Estimated by a model fitted to DFT

formula; theory; W_sep [J/m^2]
Pmc21 AlGaN2(100) [wurtzite (11-20)] on Fm-3m CdF2(111); ML-estimated r²SCAN+rVV10; 2.07
I4/mmm Gd2BiO2(101) on a Cmcm TaB(001) substrate; ML-estimated r²SCAN+rVV10; 2.21